Properties predicted by machine learning for possibly hypothetical materials:

(101) Cd2BiSbO6 surface in P21, No. 4
functional: ML-DFT-r2SCAN
surface formation energy: 0.85 J/m²

(001) V4CsS8 surface in C2, No. 5
functional: ML-r²SCAN+rVV10
surface formation energy: 0.21 J/m²

(10-11) Ge5Te5Pd3Au2 surface in P3m1, No. 156
functional: ML-DFT-r2SCAN
surface formation energy: 0.38 J/m²

(10-14) ordered Bi2Te1.5Se1.5 surface in P-3m1, No. 164
functional: ML-DFT-r2SCAN
surface formation energy: 0.32 J/m²